Predictions of a model fitted to DFT

bilayer GeCu2S4
functional: ML-r2SCAN+rVV10
remark: this method failed a lab check
work of separation: 0.329 J/m²

bilayer LiAlP2S6
functional: ML-r2SCAN+rVV10
remark: this method failed a lab check
work of separation: 0.230 J/m²

bilayer Ga2SeO
functional: ML-r2SCAN+rVV10
remark: this method failed a lab check
work of separation: 0.269 J/m²

bilayer CoPS3
functional: ML-r2SCAN+rVV10
remark: this method failed a lab check
work of separation: 0.294 J/m²

bilayer CaCl2(H2O)2
functional: ML-r2SCAN+rVV10
remark: this method failed a lab check
work of separation: 0.410 J/m²

bilayer NbFe2Te2
functional: ML-r2SCAN+rVV10
remark: this method failed a lab check
work of separation: 0.370 J/m²

bilayer NiBr2
functional: ML-r2SCAN+rVV10
remark: this method failed a lab check
work of separation: 0.220 J/m²

bilayer Hf5P2Se4
functional: ML-r2SCAN+rVV10
remark: this method failed a lab check
work of separation: 0.386 J/m²